compound	symmetry	case	functional	remark	result
(SF3)(ScF4)	P213	-	ML-rev-vdW-DF2	-	predicted E_gap 5.0 eV
Li4(OH)3Br	P2_1/m	-	ML-r2SCAN	without LO-TO splitting	highest optical phonon frequency at Γ 3775 cm⁻¹
strontium lead germanide (Sr6PbGe2)	Immm	-	ML-r2SCAN	-	predicted E_gap 0.0 eV
RbHoS2(0001) (R-3m)/Ba2TiSi2O8(100) (P4bm) heterojunction	-	-	ML-r2SCAN+rVV10 with HSE06 band edges	4f levels left out	valence-band edge of RbHoS2 above that of Ba2TiSi2O8 3.7 eV
La3H3Se2S4	P-1	(1 1 -1)-oriented surface	ML-r2SCAN+rVV10	-	E_surf 0.4 J m-2
calcium aluminum oxide (CaAl2O6)	P-31m	-	ML-r2SCAN	-	high-frequency dielectric constant 3.2
Si(110) contacted by V3Ge, with C segregated at the interface	-	-	ML-r2SCAN with HSE06 band edges	this method failed a lab check	Schottky barrier Φn 0.4 eV
cobalt platinum boride (CoPt7B8)	Cmm2	-	ML-r2SCAN	-	predicted E_gap 0.0 eV
Ba12Au6Ir	Im-3	-	ML-r2SCAN	-	shear modulus G 8 GPa
YGe3(001) (Cmcm)/BaF2(110) (Fm-3m) junction	-	-	ML-r2SCAN+rVV10	this method failed a lab check	separation work 0.7 J m-2
calcium germanide (CaGe)	Cmcm	neutral Ge monovacancy, Ge-rich regime	ML-r2SCAN	-	energy of formation 1.9 eV
amorphous Si69Cu31 oxide	-	-	ML-r2SCAN+rVV10	a learned potential made the glass	modulus of elasticity 61 GPa
amorphous Se34As27Ge20S19	-	-	ML-r2SCAN+rVV10	a learned potential made the glass	mass density 4.0 g cm⁻³
interface of Ge with Al0.3125Ga0.6875As0.25P0.75 on a (001) GaAs substrate	-	-	ML-HSE06 + spin-orbit coupling	this method failed a lab check	conduction-band edge of Al0.3125Ga0.6875As0.25P0.75 above that of Ge 0.0 eV
Ba9Ta8ZnO30	P-6	(21-31) surface	ML-r2SCAN	-	E_surf 1.1 J m-2
Fd-3m LaMg2(111) on F-43m AlSb(100), fit 2	-	-	ML-r2SCAN+rVV10	this method failed a lab check	separation work 2.0 J m-2